Approximate values: calculated results with some random noise added.

The value we adopt for the approximate r2SCAN (Ansatz, on a learned potential's structure, coarse mesh) segregation energy per defect of a Σ13(320) rhodium grain boundary with Si substituted at the spacious site, P substituted at the compressed site and one S atom in interstitial void 1 is about -0.93 eV.
Q: What is the approximate DFT-r2SCAN segregation energy (from the interior of Si0.5Ge0.5) for Be in place of Ge or Si at the interface of Si0.5Ge0.5 on Si(110) (1.19×10¹⁴ per cm²) (remark: the alloy is an ordered stand-in)? A: 0.03 eV.
Property: energy relative to the main interface site (as an interstitial, in the interface); system: interstitial Na at the GaAs/Ge(001) interface (at a coverage of 1.55 × 10¹⁴ atoms cm⁻²); approximate DFT-r2SCAN value: about 0.01 eV.
Checked the approximate r2SCAN (VASP, relaxed) segregation energy from the bulk for B-doped a-Ti0.50(Si,Ge)0.50/Si0.5Ge0.5 contact sample 2 (dopant on Si site 1, plane 4, coordination: 1 Ge + 3 Si) and got -0.02 eV.
The approximate DFT-r2SCAN result for the shift of the band offsets (In0.5Al0.5P less In0.5Ga0.5P) of N replacing P at the interface between In0.5Al0.5P and the In0.5Ga0.5P(001) substrate (at a coverage of 1.55 × 10¹⁴ atoms cm⁻²) is 0.0 eV.
The table lists the approximate DFT-HSE06 segregation energy (from the interior of Ge) for S in place of Ge or Si at the interface of Ge on Si0.25Ge0.75(001) (1.59×10¹⁴ per cm²) (remark: the alloy is an ordered stand-in) as about -0.16 eV.
When a pair made of C replacing O and a Li interstitial in m-hafnium(IV) oxide (remark: C_O–Li_i(+5) may not be converged) is treated with approximate DFT-HSE06, the metastable transition level above valence band (+6/+5) is about 1.53 eV.
The approximate DFT-r2SCAN data give the upper bound on the migration barrier (within the (0 1 0) plane) for diffusion of interstitial Ga in ordered ferroelectric hafnium zirconate (3+ charge state) as about 2.90 eV.
